README: all listed values are machine-learned estimates of what the stated method would give and should not be cited as calculations or measurements. Some random noise has been added.

If estimated HSE06 is used for a complex of a single Cd atom replacing Si and one Ru atom in place of a host N atom at nearest-neighbour separation in orthorhombic Si2N2O (remark: all defects neutral), the resulting defect-defect binding energy is 2.65 eV.
System: the interface between Sb(0001) and CoSi(001) (FeSi structure) containing N at a dose of 8.4e14 cm^-2 (remark: not checked against measurements); functional: estimated r2SCAN; film-substrate work of separation (including relaxation, with the impurity remaining on the surface where it is more stable): about 0.08 J/m².
We report the estimated HSE06 pair dissociation energy (energy needed to split the neutral pair into isolated neutral defects) for the first-neighbour pair formed by an extra Pt atom between lattice sites and the Ag interstitial in silicon as 1.2 eV.
Estimated HSE06 interstitial trapping energy for an extra F atom between lattice sites held at the Ga3V complex in Si (remark: all defects neutral): 3.28 eV.
The estimated r2SCAN functional places the work of separation (relaxed separated slabs minus the joined interface, per unit area, with the impurity on its preferred side) for polar orthorhombic hafnia-type ZrO2(100) coated with Rh(001), with 4.9e14 S atoms per square centimetre at the boundary (remark: not checked against measurements) at 0.1 J/m².
Q: What is the estimated HSE06 interstitial trapping energy for germanium containing an extra Zr atom between lattice sites attached to a complex of one vacancy and three As on adjoining lattice sites (remark: all defects neutral)? A: 2.10 eV.
Modelling the N-on-Ge substitution sitting between the LaCu2 film and the Ge(110) surface (remark: an idealized interface) with estimated r2SCAN, one finds that the interface segregation energy (referenced to the dopant inside the semiconductor, negative if the best interface site attracts it) is -1.7 eV.
The predicted relaxed film-substrate work of separation for the Pt3Sn(111)/wolframite-type InTaO4(010) interface with H at 0.80 monolayer coverage (remark: this method failed a lab check: a work of adhesion's change between two substrates), using estimated r2SCAN+rVV10, is about 1.2 J/m2.
If estimated r2SCAN is used for TiN(001) on Ti-ended Ti3AlC2(0001) (312 MAX structure) with 4.1 atoms/nm² of N where the two meet (remark: not checked against measurements), the resulting relaxed film-substrate work of separation is 1.2 J/m².
The estimated HSE06 data give the pair binding energy (neutral charge states, negative if unbound) for SiGe, ordered as zinc blende (the real alloy is random) with the Hf-on-Si substitution sitting right next to one Re atom in place of a host Si atom as 0.6 eV.
The value we adopt for the estimated HSE06 neutral binding energy (referenced to the two isolated neutral defects, positive if pairing is favoured) of a complex of the Sb-on-Ga substitution and interstitial Sc at nearest-neighbour separation in GaP is 0.7 eV.
Result for a pair of adjacent defects in Ge (Fd-3m) comprising the Ru interstitial and the H-on-Ge substitution, estimated HSE06 level, neutral-pair binding energy: about 2.0 eV.
At the estimated r2SCAN+rVV10 level, the work of separation for a film of Sb(0001) on TiSi2(111) (C54 structure) with S at 13.4 atoms per nm² at the interface (remark: this method has passed no lab check, and failed one on pairs that react) is 0.43 J/m².
Property: neutral-pair binding energy; system: the nearest-neighbour pair of Si at a site normally held by Ca and an empty F lattice site in CaF2 (Fm-3m); estimated HSE06 value: -1.2 eV.
With estimated r2SCAN, the segregation energy (dopant energy at the best interface site minus that inside the semiconductor) for interstitial B at the interface of Tl on SiGe(110) (remark: an idealized interface) is -1.9 eV.
